Estimated by a model fitted to DFT

[ML-r2SCAN+rVV10] P4_2/mnm MgF2(110) deposited on Fm-3m PbSe(110): ideal work of separation (W_sep) = 0.3 J/m²
[ML-r2SCAN+rVV10] Cmcm Zr3AlN(010) deposited on P-31c Ti6O(0001): ideal work of separation (W_sep) = 3.8 J/m²
[ML-r2SCAN+rVV10] Pm-3m YZn(100) deposited on R-3m PdCoO2(01-12): ideal work of separation (W_sep) = 3.7 J/m²
[ML-r2SCAN+rVV10] R32 Ni3Se2(10-11) deposited on Pnma SrSnO3(010) (remark: this method failed a lab check: work of separation): ideal work of separation (W_sep) = 0.9 J/m²
[ML-r2SCAN+rVV10] Im-3m Na(110) deposited on I4mm Pb2ZrTiO6(110) [perovskite (100)] (remark: this method failed a lab check: work of separation): ideal work of separation (W_sep) = 1 J/m²
[ML-r2SCAN+rVV10] Pm-3m ErMg(110) on Pmc21 ScAlN2(100) [wurtzite (11-20)] (remark: this method failed a lab check: work of separation): ideal work of separation (W_sep) = 2.2 J/m²
[ML-r2SCAN+rVV10] Pna2_1 ZnSiN2(010) deposited on R-3m B(01-12): ideal work of separation (W_sep) = 4.5 J/m²
[ML-r2SCAN+rVV10] R-3m Pt3Te4(0001) deposited on P2_1/m TiS3(001) (remark: this method failed a lab check: work of separation): ideal work of separation (W_sep) = 0.4 J/m²
[ML-r2SCAN+rVV10] R-3c LaCuO3(10-14) deposited on P6/mmm TaB2(10-11): ideal work of separation (W_sep) = 3 J/m²
[ML-r2SCAN+rVV10] Pnma SrCaSn(001) deposited on Pmc2_1 AlGaN2(100) [wurtzite (11-20)]: ideal work of separation (W_sep) = 1.4 J/m²
[ML-r2SCAN+rVV10] Fm-3m SrO(100) deposited on I4/mmm Ba2HfS4(001): ideal work of separation (W_sep) = 0.7 J/m²
[ML-r2SCAN+rVV10] Fd-3m ScNi2(111) deposited on Im-3m Fe(111): ideal work of separation (W_sep) = 3.9 J/m²
[ML-r2SCAN+rVV10] Pb(001)/TiSi(210) (FeB structure) stack (remark: this method has passed no lab check, and failed one on pairs that react): separation work = 1.1 J/m²
[ML-r2SCAN+rVV10] I4/m Nb4N5(100) deposited on Pnma PtSi(100): ideal work of separation (W_sep) = 2.3 J/m²
[ML-r2SCAN+rVV10] Fm-3m ScB12(111) deposited on F-43m AlSb(111)B (remark: this method failed a lab check: work of separation): ideal work of separation (W_sep) = 1.6 J/m²
[ML-r2SCAN+rVV10] Fm-3m TbTe(100) on Fm-3m SnTe(110) (remark: this method failed a lab check: work of separation): ideal work of separation (W_sep) = 0.8 J/m²